# Output of a DFT surrogate

[ML-HSE] Li4TiSe4 (space group P222): estimated band gap = 2.96 eV
[ML-HSE] HgGeTeO6 (space group P-1, no. 2): estimated band gap = 2.81 eV
[ML-HSE] Pd6Si2Pt (space group C2/m, no. 12): estimated band gap = 0.00 eV
[ML-HSE] KSr3Zr4O12 (space group R32, no. 155): estimated band gap = 0.00 eV
[ML-HSE] MoSnMnO6 (space group P42nm, no. 102): estimated band gap = 1.39 eV
[ML-HSE] CsK2ReMoO8 (space group P21/c): estimated band gap = 5.06 eV
[ML-HSE] Al3Co3O8 (space group P4332, no. 212): estimated band gap = 3.92 eV
[ML-HSE] LiReO4 (lithium rhenate(VII)) (space group I41/acd, no. 142): estimated band gap = 5.49 eV
[ML-HSE] NiEuSrSe3 (space group P-3m1, no. 164): estimated band gap = 0.00 eV
[ML-DD-r2SCANH] VLiSe3 (space group P63/mcm, no. 193): estimated band gap = 0.31 eV
[ML-HSE] Lu4Sr3O9 (space group P2/m, no. 10): estimated band gap = 4.64 eV
[ML-HSE] Tl2VSbBr8 (space group Pnnm): estimated band gap = 1.84 eV
[ML-HSE] CoTiRbSe4 (space group P21/m, no. 11): estimated band gap = 0.95 eV
[ML-HSE] TiBaGe3O9 (space group P-6c2, no. 188): estimated band gap = 5.01 eV
[ML-HSE] GeMoO5 (space group C2/m, no. 12): estimated band gap = 3.07 eV
[ML-HSE] HoAgTe2 (space group I41md) (remark: 4f levels left out): estimated band gap = 1.12 eV